Machine-learning estimates, not calculations

surrogate r2SCAN+rVV10 run on Li(110) deposited on NiSi(011) (remark: this method has passed no lab check, and failed one on pairs that react) finished: work of separation = 2.6 J/m^2
surrogate r2SCAN+rVV10 run on Ta2Ni(101)/NbBO4(110) interface (remark: this method failed a lab check: work of separation) finished: work of separation = 2.65 J/m^2
surrogate r2SCAN+rVV10 run on V(110) deposited on Nb-terminated NbB2(0001) (remark: this method has passed no lab check, and failed one on pairs that react) finished: work of separation = 5.35 J/m^2
surrogate r2SCAN+rVV10 run on ZrB12(100)/Ta2Te3(20-1) interface finished: work of separation = 0.61 J/m^2
surrogate r2SCAN+rVV10 run on Ta2N(0001)/RbPrSe2(0001) interface (remark: this method failed a lab check: work of separation) finished: work of separation = 0.73 J/m^2
surrogate r2SCAN+rVV10 run on P42/mnm MgF2(100) on R-3m Tl2O(0001) finished: work of separation = 0.24 J/m^2
surrogate r2SCAN+rVV10 run on CuAlS2(110)/ZrSe3(001) interface finished: work of separation = 0.4 J/m^2
surrogate r2SCAN+rVV10 run on P2/c InNbO4(110) on F-43m ZnTe(110) finished: work of separation = 0.54 J/m^2
surrogate r2SCAN+rVV10 run on I4/mmm SrGa4(103) on P212121 BeO2H2(001) (remark: this method failed a lab check: work of separation) finished: work of separation = 0.5 J/m^2
surrogate r2SCAN+rVV10 run on PtTe2(0001)/hexagonal BN(0001) interface (remark: this method failed a lab check: work of separation) finished: work of separation = 0.29 J/m^2
surrogate r2SCAN+rVV10 run on LiPd(10-10)/cubic CuI(100) interface (remark: this method failed a lab check: work of separation) finished: work of separation = 0.93 J/m^2
surrogate r2SCAN+rVV10 run on Ag(110)/ZrPtGe(101) interface finished: work of separation = 2.12 J/m^2
surrogate r2SCAN+rVV10 run on Zr3Te(110)/ThOS(001) interface (remark: this method failed a lab check: work of separation) finished: work of separation = 2.27 J/m^2
surrogate r2SCAN+rVV10 run on TiN(100)/Mo3Ga(100) interface finished: work of separation = 2.72 J/m^2
surrogate r2SCAN+rVV10 run on B13C2(0001)/Ga2AsP(100) [zincblende (110)] interface (remark: this method failed a lab check: work of separation) finished: work of separation = 2.15 J/m^2
surrogate r2SCAN+rVV10 run on Pt(111) deposited on Si-terminated CoSi(111) (remark: this method has passed no lab check, and failed one on pairs that react) finished: work of separation = 3.99 J/m^2
surrogate r2SCAN+rVV10 run on Fm-3m ZrN(100) on I213 Hg3S2Cl2(100) (remark: this method failed a lab check: work of separation) finished: work of separation = 2.06 J/m^2
surrogate r2SCAN+rVV10 run on Rh(111) deposited on RuSi(110) (remark: this method has passed no lab check, and failed one on pairs that react) finished: work of separation = 4.61 J/m^2
surrogate r2SCAN+rVV10 run on P63/mmc Ru(10-10) on Pna21 BiInO3(110) (remark: this method failed a lab check: work of separation) finished: work of separation = 1.74 J/m^2
surrogate r2SCAN+rVV10 run on CuS(0001)/CuAl2(211) interface finished: work of separation = 1.77 J/m^2
surrogate r2SCAN+rVV10 run on bcc W(100)/Co2B(211) interface finished: work of separation = 5.66 J/m^2
surrogate r2SCAN+rVV10 run on Pm-3m CoGa(111) on Im-3m Nb(111) finished: work of separation = 4.67 J/m^2
surrogate r2SCAN+rVV10 run on P42/n Ag4SiO4(101) on I222 Ag2BaSnSe4(010) finished: work of separation = 1.01 J/m^2
surrogate r2SCAN+rVV10 run on AlSb(110)/Sr2GeSe4(010) interface finished: work of separation = 0.81 J/m^2
surrogate r2SCAN+rVV10 run on YGa2(0001)/NdPt2(111) interface finished: work of separation = 2.94 J/m^2
surrogate r2SCAN+rVV10 run on Y3Ge5(010)/RuB2(001) interface finished: work of separation = 3.23 J/m^2
surrogate r2SCAN+rVV10 run on Pm-3m SrHg(100) on F-43m BeS(100) (remark: this method failed a lab check: work of separation) finished: work of separation = 1.44 J/m^2
surrogate r2SCAN+rVV10 run on Al(111)/BaSnF6(01-12) interface (remark: this method failed a lab check: work of separation) finished: work of separation = 0.51 J/m^2
surrogate r2SCAN+rVV10 run on P6/mmm NbAu2(11-20) on Fm-3m Co2MnGe(100) finished: work of separation = 4.08 J/m^2
surrogate r2SCAN+rVV10 run on P63/mmc Tb(10-10) on I41/amd TiO2(101) (remark: this method failed a lab check: work of separation) finished: work of separation = 2.64 J/m^2
surrogate r2SCAN+rVV10 run on NiSb2(010)/AlGaN2(010) [wurtzite (10-10)] interface (remark: this method failed a lab check: work of separation) finished: work of separation = 1.29 J/m^2
surrogate r2SCAN+rVV10 run on AuZn(110)/SrBi2O4(100) interface (remark: this method failed a lab check: work of separation) finished: work of separation = 0.72 J/m^2